Compound  Symmetry  Method  Estimated band gap [eV]
CuGaTeSe  R3m  ML-HSE  0.1
SrY2TiN4  Cmcm  ML-HSE  2.2
Ti2GeFO8  Cmmm  ML-HSE  0.0
C13H10F2V2S3  P-1  ML-HSE  2.2